# ML estimates for possibly hypothetical materials

KGeF6 in P-1, triclinic, 300 K by ML-r2SCAN meta-GGA -> median free path (heat carriers) 3.26 nm
Mg2ZnGa6Se12 in P21/m, at 300 K by ML-r2SCAN+rVV10 -> median free path (heat carriers) 44 nm